Approximate values: calculated results with some random noise added.

In approximate HSE06, the migration energy (E_m) for three-dimensional transport associated with Ge migration by the vacancy mechanism in SnO2 (P42/mnm, rutile, on Sn's site, paired with a vacancy of Sn, charge -4) (remark: r2SCAN's barrier changed by -0.31 eV from the smaller supercell to the larger, so it may not be converged in the cell's size) is about 2.95 eV.
What does approximate HSE06 give for the impurity segregation energy (interface minus bulk In0.25Ga0.75As) of scandium sitting on gallium or indium sites where the In0.25Ga0.75As layer meets the underlying GaAs(001) (at a coverage of 1.56 × 10¹⁴ atoms cm⁻²)? 0.0 eV.
In the approximate PBE0 description of Mg on Zn's site next to a vacancy of In in InGaZnO4 (P2/m, an ordered alloy) (remark: the host may rearrange around Mg_Zn–v_In(0); Mg_Zn–v_In(-2) can rearrange into a lower defect; Mg_Zn–v_In can rearrange into a lower defect), the (0/−2) CTL above the VBM is 2.05 eV.
For the Mg_Al–Si_Al center in corundum (Al2O3) (remark: some electrons of Mg_Al–Si_Al(-4) may be the host's own; some electrons of Si_Al(-3) may be the host's own), the approximate HSE06 binding energy E_b (positive = bound) for n-type limit, E_F = E_c is about -0.17 eV.
With exchange and correlation described by approximate r²SCAN, the change in the band offsets of In0.25Ga0.75As relative to GaAs for N replacing As at the interface between In0.25Ga0.75As and the GaAs(001) substrate (at a coverage of 1.56 × 10¹⁴ atoms cm⁻²) is about 0.02 eV.
The approximate r²SCAN result for the binding energy E_b (positive = bound) for (W_Hf–Va_Hf)′′ from W_Hf^{••} + Va_Hf′′′′ of the W_Hf–Va_Hf center in monoclinic HfO2 (P21/c) (remark: W_Hf–v_Hf can rearrange into a lower defect; v_Hf(-4) may not be converged) is about 2.86 eV.
For a system consisting of C on Ga's site next to S on N's site in wurtzite GaN (P63mc), the approximate r²SCAN relative energy of the most stable configuration found at 3.23 Å separation (q = +2, closest pair set to zero) is about 1.1 eV.
Modelling the S_Ge–F_i center in diamond-cubic Ge with approximate HSE06, one finds that the binding energy E_b (positive = bound) for neutral pair from neutral constituents is 1.5 eV.
The approximate HSE06 data give the (+2/0) CTL above the VBM for the Al_Zn–Cl_Te center in zincblende ZnTe (remark: the host may rearrange around Al_Zn–Cl_Te(0); Al_Zn–Cl_Te can rearrange into a lower defect) as about 1.2 eV.
[approximate HSE06] The binding energy E_b (positive = bound) for neutral pair from neutral constituents for the C_Ga–Va_Ga center in wurtzite GaN is 3.7 eV.
As for Al in place of Ge or Si at the interface of Si0.5Ge0.5 on Si(110) (0.6×10¹⁴ per cm²) (remark: the alloy is an ordered stand-in), the energy change on moving the impurity from bulk silicon to the interface with approximate r²SCAN comes out at -0.31 eV.
In the case of LaCuO3(11-20) on top of praseodymium niobate (010) (remark: this method failed a lab check: a barrier's change between two metals on one substrate; 4f levels left out), the p-type SBH from approximate r2SCAN+rVV10 with HSE06 band edges is 1.77 eV.
